# Neural-network predictions for materials that may not exist (not calculations)

melt-quenched amorphous H29Mg21N50 (2.175 g/cc) by ML-r²SCAN+rVV10 (remark: a learned potential made the glass) => Young's modulus 116 GPa
amorphous Co46Si23Zr20B11 by ML-DFT (r2SCAN) (remark: a learned potential made the glass) => formation energy -0.4 eV/atom